The following values are all machine-learning estimates of the named functional's results, rather than calculations or measurements. Some random noise has been added.

Within ML-HSE06, the pair dissociation energy (energy needed to split the neutral pair into isolated neutral defects) for the first-neighbour pair formed by the N-on-O substitution and a single S atom replacing O in ZnO (P63mc) comes to 0.2 eV.
For the segregation energy per atom (most stable interface position minus a position inside the semiconductor) for the Ta_i defect placed at the amorphous Ga0.7La0.3O1.5-on-Si(001) interface (remark: an idealized interface; a learned potential made the glass), the ML-r2SCAN value is 0.1 eV.
Estimated work of separation for the interface between Fe(110) and delafossite-type PdCoO2(01-12) containing C at 0.20 monolayer coverage (remark: this method has passed no lab check, and failed one on pairs that react) (ML-r2SCAN+rVV10): 2.5 J/m2.
For GaAs (F-43m) containing the Pd_i defect and one Mg atom in place of a host Ga atom as nearest neighbours, ML-HSE06 gives the pair dissociation energy (energy needed to split the neutral pair into isolated neutral defects) as 1.5 eV.
Result for a single Br atom replacing O and C occupying one Mg site side by side in MgO (remark: all defects neutral), ML-HSE06 level, pairwise binding energy: 2.0 eV.
In this work, the relaxed work of separation (cost per unit area of detaching the film, with the impurity on the more favourable face) for bixbyite-type Sc2O3(110) covered first with 4.4 Mg atoms per square nanometre and then with Fe(110) (remark: this method failed a lab check: a work of adhesion's change between two substrates) at the ML-r2SCAN+rVV10 level is 1.9 J/m2.
What does ML-r2SCAN give for the dopant segregation energy (best interface site relative to the semiconductor interior, negative if the interface is preferred) of a single Na interstitial at the CaSi (CrB type)/Si(110) interface (remark: an idealized interface)? about -0.05 eV.
At the ML-r2SCAN level, the segregation energy (minimum dopant energy over interface sites minus its energy within the semiconductor) for interstitial Pt in the interfacial region of LaZn/Si(001) (remark: an idealized interface) is -2.2 eV.
ML-r2SCAN predicts the dopant segregation energy for one H atom in an interstitial position at the boundary between Si(111) and a film of Nb6C5 (relaxed from COD 1536531) (remark: an idealized interface) to be -1.3 eV.
The ML-HSE06 binding energy (drop in energy from two distant neutral defects to one neutral pair) for a complex of Ni on the Y sublattice and one Fe atom in an interstitial position at nearest-neighbour separation in bixbyite Y2O3 is about 2.8 eV.
Using ML-HSE06, we find that the neutral-pair binding energy for CdTe containing Bi substituting for Te and the Au_Cd substitutional defect as nearest neighbours is 0.31 eV.
Based on ML-HSE06, the pairwise binding energy for the nearest-neighbour pair of a single P atom replacing Si and the Cr_Ge substitutional defect in SiGe, ordered as zinc blende (the real alloy is random) (remark: all defects neutral) is estimated at 2.2 eV.
As for the V_Si defect and the Te_N substitutional defect side by side in Si3N4 (P63/m) (remark: all defects neutral), the defect-pair binding energy with ML-HSE06 comes out at about 9.94 eV.
The predicted interstitial binding energy (relative to the existing neutral cluster and a distant neutral interstitial, positive if bound) for one Ta atom in an interstitial position added to a complex of one vacancy and three Zn on adjoining lattice sites in Si, using ML-HSE06, is about 2.4 eV.
ML-HSE06 puts the pair dissociation energy (energy needed to split the neutral pair into isolated neutral defects) for the 1NN complex of one Y atom in place of a host Si atom with the W_Si substitutional defect in SiGe, ordered as zinc blende (the real alloy is random) at about 1.3 eV.
The table lists the ML-r2SCAN+rVV10 work of separation for SiO2(001) (α-cristobalite structure) covered first with 1.7e14 C atoms per square centimetre and then with Tl(0001) (remark: this method failed a lab check: a work of adhesion's change between two substrates) as 1.2 J/m2.
ML-r2SCAN | Ta on Ge(001) with an extra Cr atom between lattice sites at the interface (remark: an idealized interface) | interface segregation energy | -3.2 eV
In the ML-HSE06 description of a defect pair in Y2O3 with Ag at a site normally held by Y next to Sr at a site normally held by Y (remark: all defects neutral), the defect-pair binding energy is 0.0 eV.
